Predictions of a model fitted to DFT for real and hypothetical materials (not calculations).

We ran ML-DFT (r2SCAN) on PdIn on InP(001) and found that its interface energy is 0.82 J/m². We ran ML-DFT (r2SCAN) on the ReB2–Ge (111) interface and found that its interface energy is 2.53 J/m². We ran ML-DFT (r2SCAN) on the Pt2Sn3–Si (110) interface and found that its interface energy is 0.51 J/m². When the TaAl3–Ge (110) interface is calculated with ML-DFT (r2SCAN), the interface energy is 1.22 J/m². We ran ML-DFT (r2SCAN) on the Nb3In–ZnO (10-10) interface and found that its interface energy is 0.18 J/m². We ran ML-DFT (r2SCAN) on the Y2C–SiGe (110) interface and found that its interface energy is -0.66 J/m². When the TaCo2Ga–β-Ga2O3 (001) interface is calculated with ML-DFT (r2SCAN), the interface energy is 1.87 J/m². When the Re–AlGaN2 (000-1) interface is calculated with ML-DFT (r2SCAN), the interface energy is 2.03 J/m². When YB2 on BAs(001) is calculated with ML-DFT (r2SCAN), the interface energy is 0.88 J/m². We ran ML-DFT (r2SCAN) on the Pt7Cu–AlN (0001) interface and found that its interface energy is 1.49 J/m². We ran ML-DFT (r2SCAN) on the TiIr–ZnO (000-1) interface and found that its interface energy is -2.90 J/m². When the ZrW2–Ge (111) interface is calculated with ML-DFT (r2SCAN), the interface energy is 0.11 J/m².